Estimated by a model fitted to DFT

[ML-r2SCAN] θ-Al2O3, Cu interstitial in the +2 charge state: activation energy for migration = 0.32 eV